The ML-estimated highest zone-center phonon frequency of NaBC takes the value 1185 cm^-1.